Machine-learning estimates, not calculations

monoclinic HfO2, single Mn interstitial with In substituting for Hf as its nearest neighbour by surrogate HSE06 => charge-conserving binding energy for In_Hf(-1) + Mn_i(+5) → In_Hf–Mn_i(+4) 1.62 eV